Estimates, from a fitted model

# ML-estimated melting point [K]; ML-estimated Debye temperature [K]
cubic K2WCl6 (potassium hexachlorotungstate(IV)) (space group No. 225) is 802 160
Tb2P4Mo3 is 2096 420
OPt5 is 1540 210
CoSb6O12 is 1172 340
OBr is 270 140
GdLaO3 (gadolinium lanthanum oxide) is 2516 380
SbF5 (antimony pentafluoride) is 374 230
Rb3SmI6 (rubidium samarium iodide) is 895 100
As2F6 is 299 190
intermetallic V3Ir5 is 2142 380
NiGePt is 1222 260
GdLa0.6Cl0.407O0.015 is 1439 180
HCSeN is 369 180
La3CBr5 is 1273 180
ScI3 (scandium iodide) is 1009 130
intermetallic Sm2Mn is 1068 170